Predictions of a model fitted to DFT (not first-principles results)

Crystal; Space group; Case; Functional; Remark; Result
Y₆CoSe₅; C2/m; -; ML-r²SCAN; -; cohesive energy 5.27 eV/atom
GaBeRuCo; I-4m2; -; ML-r²SCAN; -; resistivity times mean free path along best axis 9.0 ×10⁻¹⁶ Ω m²
Ir₂Ni₃Co₃₀Zn₅; R32; -; ML-r²SCAN; -; size of the spin polarisation at Fermi level 58.3 %
SrSe(100) with a TiN(100) overlayer, coincidence cell 2; -; -; ML-r2SCAN+rVV10 with HSE06 band edges; this method failed a lab check; hole barrier 2.30 eV
Ag2B2Pt9Rh2; P4/mbm; -; ML-r²SCAN; -; mean interband ε2 from 800 to 2500 nm 61.5
La₁₄Cu₁₇HPt₇Au; Cm; -; ML-r²SCAN; -; permittivity at 633 nm (ε1) -3.5
Rh₄Ir₁₀Co₂Ga₅Sc₃; Immm; -; ML-r²SCAN; -; transverse sound speed 2.65 km/s
Mg3Sc3In2N2; Pmmm; -; ML-r²SCAN; -; elastic constant (C12) 50 GPa
Y2Ru5Pd4; Fmmm; -; ML-r²SCAN; -; longitudinal sound speed 5.13 km/s
Ti4V9; R-3m; -; ML-r²SCAN; -; Curie Weiss temperature 154 K
AgNbO₇S₂; Cmcm; (100) slab; ML-r2SCAN+rVV10; -; predicted gap at face 1.64 eV
Ag₁₅Y₁₂LaCa₂; P4/mmm; -; ML-r²SCAN; -; interband ε2 (0.5 eV) 92
Y11Al10; I-43m; -; ML-r²SCAN; -; mean sound speed 3.48 km/s
Co₂FeSi(110)/CdP₂(100) interface; -; -; ML-r2SCAN+rVV10; -; interface dipole 1.09 eV
VFeSb(100) on top of FeP₂(101); -; -; ML-r2SCAN+rVV10 with HSE06 band edges; -; conduction offset (film less substrate) -0.19 eV
Sn₅SrCd₄O₁₅; R-3m; -; ML-r2SCAN shifted to the HSE06 gap; -; efficiency of an ideal solar cell 0.5 μm thick by direct absorption 2.5 %